Surrogate-model predictions for materials that may not exist.

ML-r2SCAN+U run on Bi2NiHfO6 (P21/c) (remark: without LO-TO splitting) finished: highest zone-center phonon frequency = 652 cm⁻¹
ML-r2SCAN+rVV10 run on rhombohedral MgZnS2 (R3m, No. 160) (remark: without LO-TO splitting) finished: highest zone-center phonon frequency = 368 cm⁻¹
ML-r2SCAN+rVV10 run on monoclinic La(SH)2F (Cm, No. 8) (remark: without LO-TO splitting) finished: highest zone-center phonon frequency = 3160 cm⁻¹
ML-HSE06 run on orthorhombic RaCa2(CO3)2F2 (Cmcm, No. 63) (remark: without LO-TO splitting) finished: highest zone-center phonon frequency = 1545 cm⁻¹
ML-HSE06 run on double perovskite Ca2LuNbO6 (remark: without LO-TO splitting) finished: highest zone-center phonon frequency = 797 cm⁻¹
ML-r²SCAN run on SrSO4 (I41/a) (remark: without LO-TO splitting) finished: highest zone-center phonon frequency = 1135 cm⁻¹
ML-r²SCAN run on monoclinic Ni(ClO3)2 (P21, No. 4) (remark: without LO-TO splitting) finished: highest zone-center phonon frequency = 1098 cm⁻¹
ML-r²SCAN run on hexagonal SbAs2PIr2 (P63/mmc, No. 194) (remark: without LO-TO splitting) finished: highest zone-center phonon frequency = 380 cm⁻¹
ML-PBE0 run on Na2Hf2Ti2O9 (P-3c1) (remark: without LO-TO splitting) finished: highest zone-center phonon frequency = 813 cm⁻¹
ML-r²SCAN run on monoclinic TlBiS2 (C2/c, No. 15) (remark: without LO-TO splitting) finished: highest zone-center phonon frequency = 273 cm⁻¹
ML-r²SCAN run on orthorhombic Zr2Zn6InCu (Pmc21, No. 26) (remark: without LO-TO splitting) finished: highest zone-center phonon frequency = 256 cm⁻¹
ML-PBEsol+U run on hexagonal K2NdFe3O7 (P63/mmc, No. 194) (remark: without LO-TO splitting) finished: highest zone-center phonon frequency = 720 cm⁻¹